Estimated by a model fitted to DFT

Compound	Theory	Remark	Work of separation [J m⁻²]
P-3m1 Ti2O(0001) on P-3m1 Ba5Ta4O15(0001)	ML-predicted r2SCAN+rVV10	this method failed a lab check: work of separation	1.9